{"formula": "Ag(111) in contact with Ti-terminated TiB2(0001)", "xc": "ML-r²SCAN+rVV10", "remark": "this method failed a lab check", "work of separation [J/m²]": 3.38}
{"formula": "TaFe2Ge3", "sg": "I4/mmm", "xc": "ML-DFT-r2SCAN", "plasma frequency [eV]": 2.58}
{"formula": "hexagonal Hf5SnSb3", "sg": "P63/mcm", "case": "(11-20) face", "xc": "ML-DFT-r2SCAN", "work function [eV]": 3.95}
{"formula": "amorphous tin tungsten gallium oxide (Sn0.68W0.23Ga0.09O2.185)", "xc": "ML-r²SCAN with HSE06's shift", "remark": "a learned potential made the glass; this method failed a lab check", "predicted Tauc gap [eV]": 3.38}
{"formula": "tetragonal Ca3Ge4Se", "sg": "I4/mcm", "xc": "ML-r²SCAN+rVV10", "formation energy [eV per atom]": -0.94}
{"formula": "amorphous Se-Te-Si-Nb (23 at.% Te, 14 at.% Si and 14 at.% Nb, balance Se)", "xc": "ML-DFT-r2SCAN", "remark": "a learned potential made the glass", "static dielectric constant": 12.1}
{"formula": "orthorhombic Zr2CoNi", "sg": "Amm2", "xc": "ML-DFT-PBEsol", "resistivity at 300 K [μΩ cm]": 40.6}
{"formula": "MgIn2GeN4", "sg": "I-42m", "case": "Zn on Ge's site", "xc": "an ML model of the study of a defect (r²SCAN, against HSE06's band edges, with one trapped carrier's self-interaction removed)", "remark": "further charges may be stable", "defect's formation energy in mid-gap, under the growth that favours it [eV]": 3.45}
{"formula": "CeP2S6", "sg": "P42/m", "case": "(101) surface", "xc": "ML-r²SCAN+rVV10", "ionization potential [eV]": 6.37}
{"formula": "amorphous Si17.1Al14.2Ti5.1O59.1N4.4", "xc": "ML-DFT-HSE06", "remark": "a learned potential made the glass", "predicted gap with tail states [eV]": 3.80}
{"formula": "Si0.9Dy0.1O1.95/GaN", "xc": "ML-r²SCAN with hybrid band edges", "remark": "a learned potential made the glass; this method failed a lab check; 4f levels left out", "electron barrier [eV]": 3.78}
{"formula": "orthorhombic NbIr", "sg": "Pmma", "case": "neutral missing Ir atom (v_{Ir}), Ir-rich limit", "xc": "ML-DFT-r2SCAN", "formation energy [eV]": 3.19}
{"formula": "tetragonal Th2Al2GeTeSe7", "sg": "I-4", "xc": "ML-r²SCAN+rVV10", "hole mass [m_e]": 1.37}
{"formula": "film of SnF4(001) on CsPbF3(110)", "xc": "ML-r²SCAN+rVV10 with HSE06 band edges", "valence offset (film less substrate) [eV]": -5.73}
{"formula": "Sc", "sg": "Im-3m", "case": "dilute Rh solute", "xc": "ML-DFT-r2SCAN", "heat of solution from its element [eV]": -1.49}
{"formula": "cubic Mg2AlCO6", "sg": "Fm-3m", "xc": "ML-DFT-r2SCAN", "bulk modulus [GPa]": 184}
{"formula": "Cd(0001) in contact with corundum-structured Al2O3(01−12)", "xc": "ML-r²SCAN+rVV10", "remark": "this method failed a lab check", "work of separation [J/m²]": 0.62}
{"formula": "amorphous As-Ga-Se (35 at.% Ga and 24 at.% Se, balance As)", "xc": "ML-DFT-r2SCAN", "remark": "a learned potential made the glass", "static dielectric constant": 14.7}
{"formula": "monoclinic Pb4ZrTiO12", "sg": "P21/c", "xc": "ML-r²SCAN+rVV10", "hole mass [m_e]": 3.18}
{"formula": "CoIr/ZrO2, with 4.5 O/nm² at the interface", "xc": "ML-DFT-r2SCAN", "remark": "a learned potential made the glass; this method failed a lab check", "effective work function [eV]": 5.16}
{"formula": "crystalline Zr3Mg/HfO2, with 2 O/nm² at the interface", "xc": "ML-DFT-r2SCAN", "remark": "a learned potential made the glass", "unrelaxed work of separation [J/m²]": 3.56}
{"formula": "ZnTe0.625S0.375/Al0.625Ga0.375As0.25Sb0.75 heterojunction, pseudomorphic on GaAs(001)", "xc": "ML-HSE06 with spin–orbit coupling", "remark": "this method failed a lab check", "hole barrier from the first layer into the second [eV]": -0.85}
{"formula": "rhombohedral ordered CdSe0.5S0.5", "sg": "R3m", "xc": "ML-DFT-r2SCAN", "bulk modulus [GPa]": 55}
{"formula": "rhombohedral BaZr(BO3)2", "sg": "R-3", "case": "B vacancy migration, ion charge: 2, path: the easiest", "xc": "ML-r²SCAN on a learned potential's paths", "migration barrier [eV]": 1.55}
{"formula": "Mg3Cu2Ir2Pd6", "sg": "R3m", "xc": "ML-DFT-PBEsol", "formation energy [eV per atom]": -0.26}
{"formula": "tetragonal CsSr3LiCe2O11", "sg": "I4/mcm", "case": "(102) face", "xc": "ML-DFT-r2SCAN", "ionization potential [eV]": 4.21}
{"formula": "largely disordered Tl3Ni on amorphous HfO2", "xc": "ML-DFT-r2SCAN", "remark": "a learned potential made the glass", "unrelaxed work of separation [J/m²]": 0.43}
{"formula": "amorphous aluminum tantalum yttrium silicon oxide (Al0.61Ta0.14Y0.14Si0.11O1.695)", "xc": "an ML model of a learned potential", "density [g/cm³]": 4.12}
{"formula": "ErSb/AlSb(001) interface", "xc": "ML-DFT-r2SCAN", "interface energy [J/m²]": 0.68}
{"formula": "tetragonal Rh5AgGa4", "sg": "P4/mmm", "case": "(112) face", "xc": "ML-DFT-r2SCAN", "surface energy [J/m²]": 1.68}
{"formula": "monoclinic MnSn2F8", "sg": "C2/m", "xc": "ML-r²SCAN+rVV10", "remark": "without LO-TO splitting", "highest zone-center phonon frequency [cm⁻¹]": 532}
{"formula": "orthorhombic Sr4CoAsO8", "sg": "Cmmm", "xc": "ML-r²SCAN+U", "remark": "without LO-TO splitting", "highest zone-center phonon frequency [cm⁻¹]": 746}